ML-DFT (r2SCAN) predicts that Ta<sub>4</sub>Rh<sub>3</sub>Pd (space group Pm, #6) has an elastic constant C<sub>66</sub> of 72.9 GPa.
ML-DFT (r2SCAN) predicts that U<sub>2</sub>B<sub>12</sub>Pt<sub>7</sub> (space group P2/c, #13) has an elastic constant C<sub>66</sub> of 97.4 GPa.
ML-DFT (r2SCAN) gives Y<sub>2</sub>ScMn<sub>2</sub>Cr (space group Cm, #8) an elastic constant C<sub>66</sub> of 36.1 GPa.
ML-DFT (r2SCAN) gives BaCuGe3 (space group I4mm) an elastic constant C<sub>66</sub> of 42.6 GPa.
ML-DFT (r2SCAN) predicts that Th<sub>3</sub>OsIrGa<sub>2</sub> (space group Imm2, #44) has an elastic constant C<sub>66</sub> of 41.8 GPa.
ML-DFT (r2SCAN) gives Sr<sub>2</sub>Y<sub>5</sub>Ga<sub>7</sub>Ir<sub>2</sub>Pd<sub>4</sub> (space group Cmc2<sub>1</sub>, #36) an elastic constant C<sub>66</sub> of 36.8 GPa.
ML-DFT (r2SCAN) gives CaRh<sub>2</sub>Bi<sub>2</sub> (space group P2<sub>1</sub>/m, #11) an elastic constant C<sub>66</sub> of 18.2 GPa.
ML-DFT (r2SCAN) predicts that Ba<sub>2</sub>RaAl<sub>24</sub>Pd<sub>12</sub> (space group P4/mmm, #123) has an elastic constant C<sub>66</sub> of 46.8 GPa.
ML-DFT (r2SCAN) gives Nb<sub>5</sub>Au<sub>2</sub> (space group I4/mmm, #139) an elastic constant C<sub>66</sub> of 56.5 GPa.
ML-DFT (r2SCAN) gives NaYVWO<sub>6</sub> (space group P2<sub>1</sub>, #4) an elastic constant C<sub>66</sub> of 91.6 GPa.
ML-DFT (r2SCAN) gives Pb<sub>2</sub>YOsO<sub>6</sub> (space group P2<sub>1</sub>/c, #14) an elastic constant C<sub>66</sub> of 61.8 GPa.
ML-DFT (r2SCAN) gives ZnP<sub>9</sub>Cu<sub>2</sub> (space group P4/mmm, #123) an elastic constant C<sub>66</sub> of 50.7 GPa.
ML-DFT (r2SCAN) predicts that Ta<sub>2</sub>Ti<sub>2</sub>MnSi<sub>4</sub> (space group Pm, #6) has an elastic constant C<sub>66</sub> of 133.7 GPa.
ML-r2SCAN+rVV10 gives CrIrSe (space group Cmcm, #63) an elastic constant C<sub>66</sub> of 39.4 GPa.
ML-DFT (r2SCAN) predicts that NbV<sub>2</sub>Al<sub>4</sub> (space group Immm, #71) has an elastic constant C<sub>66</sub> of 134.0 GPa.
ML-DFT (r2SCAN) gives ZrFe<sub>2</sub>Se (space group Cmcm, #63) an elastic constant C<sub>66</sub> of 51.4 GPa.